Surrogate-model predictions

Compound & Functional & Work of separation [J/m²] \\
\hline
film of CoGe2 (111) on Au (110) & ML-r²SCAN+rVV10 & 2.2 \\